Estimates for ideal, clean interfaces

* Fm-3m Co(110) on P3121 B2O3(01-11): ML-r2SCAN+rVV10 (remark: this method failed a lab check: work of separation) work of separation W_sep 0.53 J m⁻²
* cubic Nb3Al2C(100)/rhombohedral GeSb2Te4(0001): ML-r2SCAN+rVV10 (remark: this method failed a lab check: work of separation) work of separation W_sep 1.82 J m⁻²
* cubic TiRu(110)/hexagonal Pt2Ge(10-11): ML-r2SCAN+rVV10 work of separation W_sep 4.21 J m⁻²
* Pm-3m TbMg(100) on Fd-3m SrPd2(100): ML-r2SCAN+rVV10 work of separation W_sep 2.98 J m⁻²
* P63/mmc Er(10-10) on Fm-3m Au(100): ML-r2SCAN+rVV10 work of separation W_sep 3.62 J m⁻²
* P4/mmm FePd(001) on I4/mcm Ni2B(110): ML-r2SCAN+rVV10 work of separation W_sep 4.84 J m⁻²
* hexagonal TaSi2(10-10)/monoclinic Lu2Si2O7(010): ML-r2SCAN+rVV10 (remark: this method failed a lab check: work of separation) work of separation W_sep 1.85 J m⁻²
* P-6m2 MoP(10-10) on P42/mnm RuO2(101): ML-r2SCAN+rVV10 work of separation W_sep 2.21 J m⁻²
* trigonal Ge2As2Te5(0001)/monoclinic InTaO4(010): ML-r2SCAN+rVV10 work of separation W_sep 0.46 J m⁻²
* orthorhombic PtGe2(010)/rhombohedral InF3(01-12): ML-r2SCAN+rVV10 (remark: this method failed a lab check: work of separation) work of separation W_sep 0.82 J m⁻²
* P213 CoSi(110) on Pnma GeS(100): ML-r2SCAN+rVV10 (remark: this method failed a lab check: work of separation) work of separation W_sep 0.86 J m⁻²
* tetragonal Ni3P(110)/orthorhombic RuSb2(010): ML-r2SCAN+rVV10 (remark: this method failed a lab check: work of separation) work of separation W_sep 2.02 J m⁻²
* Fm-3m Co2MnAl(100) on Cmce LaOS(201): ML-r2SCAN+rVV10 (remark: this method failed a lab check: work of separation) work of separation W_sep 1.86 J m⁻²
* orthorhombic Ga(111)/tetragonal TiAl(110): ML-r2SCAN+rVV10 work of separation W_sep 2.52 J m⁻²
* cubic NbRh3(100)/rhombohedral Bi2GeTe4(0001): ML-r2SCAN+rVV10 (remark: this method failed a lab check: work of separation) work of separation W_sep 2.29 J m⁻²
* Fm-3m CaS(100) on I4/mmm Ba2ZnN2(001): ML-r2SCAN+rVV10 work of separation W_sep 1.15 J m⁻²